A fitted model's guesses (not first-principles results).

* orthorhombic VCa3O4 [Pmn2_1]: ML-DFT (r2SCAN) max. piezo charge constant d (shear mode) 10.2 pC/N
* tetragonal AgAlO2 [I-42d]: ML-DFT (r2SCAN) max. piezo charge constant d (shear mode) 14.7 pC/N
* trigonal MgInTiF6 [P312]: ML-DFT (r2SCAN) max. piezo charge constant d (shear mode) 7.5 pC/N
* tetragonal LiHSO3 [P4mm]: ML-DFT (r2SCAN) max. piezo charge constant d (shear mode) 10.2 pC/N
* PbB2O4 [Ama2]: ML-DFT (r2SCAN) max. piezo charge constant d (shear mode) 13.3 pC/N
* rhombohedral BiCa2SbO6 [R3]: ML-DFT (r2SCAN) max. piezo charge constant d (shear mode) 18.7 pC/N
* monoclinic Pb4HfO6 [Cc]: ML-DFT (r2SCAN) max. piezo charge constant d (shear mode) 37 pC/N
* triclinic SiGe2Te4Se2 [P1]: ML-r2SCAN+rVV10 and r2SCAN max. piezo charge constant d (shear mode) 14.9 pC/N
* BaLa3MgAlO8 [Amm2]: ML-DFT (r2SCAN) max. piezo charge constant d (shear mode) 5.6 pC/N
* aluminate sodalite Sr4Al6O12S: ML-DFT (r2SCAN) max. piezo charge constant d (shear mode) 13.9 pC/N
* tetragonal V3Co8Te4O22 [I4_1md]: ML-r2SCAN and HSE06 max. piezo charge constant d (shear mode) 4.2 pC/N
* tetragonal Co4SiGe3Te7 [I-42d]: ML-r2SCAN+rVV10 and r2SCAN max. piezo charge constant d (shear mode) 3.7 pC/N
* triclinic RaAg2SiSeS3 [P1]: ML-DFT (r2SCAN) max. piezo charge constant d (shear mode) 13.2 pC/N
* orthorhombic Sr4SnTe5 [Cmm2]: ML-r2SCAN+rVV10 and r2SCAN max. piezo charge constant d (shear mode) 24.0 pC/N
* SrCaBeAs2 [Cmc21]: ML-r2SCAN+rVV10 and r2SCAN max. piezo charge constant d (shear mode) 27.8 pC/N
* V2InIrBrF8 [Cc]: ML-r2SCAN+U and HSE06 max. piezo charge constant d (shear mode) 17.0 pC/N
* AgCd2InSe4 [I-42m]: ML-r2SCAN+rVV10 and r2SCAN max. piezo charge constant d (shear mode) 13.0 pC/N
* CaSr3Sb2O [Cc]: ML-r2SCAN+rVV10 and r2SCAN max. piezo charge constant d (shear mode) 25.3 pC/N
* orthorhombic Y3ClO7 [C222_1]: ML-r2SCAN and HSE06 max. piezo charge constant d (shear mode) 4.3 pC/N
* orthorhombic NiHf2SnO6 [Amm2]: ML-DFT (r2SCAN) max. piezo charge constant d (shear mode) 38 pC/N
* AgCu2TaS4 [P-42m]: ML-DFT (r2SCAN) max. piezo charge constant d (shear mode) 4.9 pC/N
* monoclinic AuGaSeS [Cc]: ML-DFT (r2SCAN) max. piezo charge constant d (shear mode) 12.6 pC/N
* orthorhombic CaBi2Nb2O9 [Imm2]: ML-DFT (r2SCAN) max. piezo charge constant d (shear mode) 123 pC/N
* monoclinic Mg2As2Se6 [Pc]: ML-r2SCAN+rVV10 and r2SCAN max. piezo charge constant d (shear mode) 6.9 pC/N